{"compound": "a-(Ta2O5)0.316(SiO2)0.579(MgO)0.105", "method": "ML-HSE06 hybrid DFT", "remark": "a learned potential made the glass", "predicted band gap including tail states [eV]": 4.92}